Estimated by a model fitted to DFT

P-6m2 TaN(10-10) on Pm-3m YB6(110) by ML-predicted r²SCAN+rVV10 -> work of separation 2.97 J/m²
tetragonal Ta3B2(100) on a monoclinic MgV2O6(001) substrate by ML-predicted r²SCAN+rVV10 (remark: this method failed a lab check: work of separation) -> work of separation 2.24 J/m²
orthorhombic CuTe(001) on an orthorhombic Ca2Si(001) substrate by ML-predicted r²SCAN+rVV10 (remark: this method failed a lab check: work of separation) -> work of separation 0.85 J/m²
cubic PrB6(111) on an orthorhombic RuP2(001) substrate by ML-predicted r²SCAN+rVV10 (remark: this method failed a lab check: work of separation) -> work of separation 2.23 J/m²